Neural-network predictions for known or invented materials

Q: What does ML-r2SCAN+U give for monoclinic MgNi2O8P2 (space group C2)?
A: The Weiss temperature θ_W is -14 K.

Q: What does ML-r2SCAN+U+rVV10 give for Cr3In3FeAgBr13 (space group P1)?
A: The Weiss temperature θ_W is -17 K.